Estimates, from a fitted model

Each compound, then its ML-estimated Debye temperature [K]
In4Ni2Sc5: 305
Bi2Y: 167
ErOs2 [P63/mmc, #194]: 271
Co2SiTa2: 393
Al2PtSi: 387
CsS2Si: 159
NNb6Ni6: 402
Ge2Sn3Te6: 154
Cu20ScTa2: 330
Er6FeKS11: 268
LaSn1.2Pb1.8 [Pm-3m, #221]: 158
GdPPd: 278
BaIr2Sb2: 194
AsLuPt2: 219
AgAs2Tm: 247
HoSbPt: 262
TaBiSe2: 148
Cs8Tl44: 81.1
La6MnSb15: 213
Ni0.1Au0.9: 172
BaCo2As1.98P0.02: 302
ErPdSi: 294
Zn2Re2O7: 475
CuCl1.75I0.25: 167
C3Os: 650
Co4Sn3Te: 325
Te3Y2: 207
Mg21Pd25: 287
IrKO4: 216
ScPPd: 393
Pr0.98Sb0.567Bi0.243Te1.21 [P4/nmm, #129]: 206
S3Y: 296